Machine-learned estimates follow: all values approximate what the named method would give, and none is a calculation or measurement. Some random noise has been added.

Modelling the 1NN complex of the Bi_Hf substitutional defect with interstitial Cr in polar orthorhombic HfO2 (remark: all defects neutral) with estimated HSE06, one finds that the defect-pair binding energy is 1.90 eV.
As for a substitutional B atom at the junction of YPb3 and Ge(001) (remark: an idealized interface), the dopant segregation energy with estimated r2SCAN comes out at -0.65 eV.
In the case of substitutional O on the Se site next to S at a site normally held by Se in ZnSe, the neutral binding energy (referenced to the two isolated neutral defects, positive if pairing is favoured) from estimated HSE06 is 0.5 eV.
Here the trap binding energy (last interstitial only, all species neutral, positive if trapped) for an extra Co atom between lattice sites added to the B2V complex in Ge is given by estimated HSE06 as 3.6 eV.
The value we adopt for the estimated HSE06 neutral-state binding energy of Ba on the Ge sublattice and the Sc_i defect in adjacent positions in the SiGe, ordered as zinc blende (the real alloy is random) lattice is 2.7 eV.
For the interface between Mg(0001) and B-ended aluminium diboride-type MgB2(0001) containing Zr at 5.3 atoms per nm² (remark: this method has passed no lab check, and failed one on pairs that react), the work of separation (relaxed, with the impurity staying on whichever surface gives the lower energy) expected from estimated r2SCAN+rVV10 is about 2.4 J/m².
Evaluating the cluster binding energy (isolated neutral vacancy and dopants minus the neutral cluster) for the vacancy-dopant cluster BAsV in Si with estimated HSE06 gives 2.7 eV.
The estimated r2SCAN value of the energy of segregation (dopant at the optimal interface site minus dopant in the semiconductor) for P at a site normally held by Si at the boundary between SiGe(001) and a film of Li (remark: an idealized interface) is about -1.6 eV.
For reference, the estimated HSE06 neutral-pair binding energy for a single W interstitial in the first coordination shell of Ag at a site normally held by Si in hafnon, HfSiO4 is 8.62 eV.
Evaluating the work of separation after relaxation for a layer of In(101) on a substrate of rock salt-type LiF(110) with 6.0e14 atoms/cm² of H sandwiched between them (remark: this method failed a lab check: a work of adhesion's change between two substrates) with estimated r2SCAN+rVV10 gives about 0.34 J/m2.
For reference, the estimated HSE06 interstitial detachment energy (cost of moving the added interstitial far from the cluster, all species neutral) for the Pt_i defect trapped by a dopant-vacancy complex of composition Ga3V in germanium is 3.58 eV.
The estimated r2SCAN+rVV10 work of adhesion (energy per area to part the interface into relaxed surfaces, leaving the impurity where the energy is lower) for the NiAl(110)/Al-ended Ti2AlC(0001) (211 MAX structure) stack with H at a dose of 1.1e15 cm^-2 between the layers (remark: this method has passed no lab check, and failed one on pairs that react) is 1.8 J/m2.
Density functional theory with estimated HSE06 puts the defect-pair binding energy (all species neutral, positive for attraction) for the P-on-O substitution next to one Co atom in an interstitial position in anatase TiO2 at about 2.3 eV.
The entry for Cu(111) deposited over a sheet density of 5.3e14 N atoms per cm² on Al-ended Nb2AlC(0001) (211 MAX structure) (remark: not checked against measurements) records the estimated r2SCAN separation energy per unit area (after relaxation, impurity kept on the side that minimizes the energy) as 1.8 J/m2.
In the case of one Ga atom in place of a host Si atom placed at the GdSi2-on-Si(110) interface (remark: an idealized interface), the segregation energy (final minus initial energy as the dopant leaves the semiconductor interior for the best interface site) from estimated r2SCAN is -1.08 eV.
For reference, the estimated r2SCAN bulk-to-interface segregation energy for an interface between amorphous In0.9P0.1O1.6 and Si(001) containing one Be atom in place of a host Si atom (remark: an idealized interface; a learned potential made the glass) is about -2.42 eV.
If you need the defect-defect binding energy for the nearest-neighbour configuration of the Se-on-As substitution and Ta occupying one Ga site in InGaAs2 (P-4m2) (remark: all defects neutral), estimated HSE06 gives 0.5 eV.
In the case of the Ti interstitial at the junction of LaGe and Si(001) (remark: an idealized interface), the interface segregation energy (lowest-energy interface site minus semiconductor bulk site) from estimated r2SCAN is -1.7 eV.
